Machine-learning estimates for possibly hypothetical materials

Compound  Symmetry  Theory  Reflectance (633 nm) [%]
K2InCu2Si2  R3m, No. 160  ML-r2SCAN  37.8
Y2NiIr2  Immm, No. 71  ML-r2SCAN  54.6
Hf4CPSe2  P2/m, No. 10  ML-r2SCAN  47.2
Zr3Ni2Mn7  R-3m, No. 166  ML-r2SCAN  55.9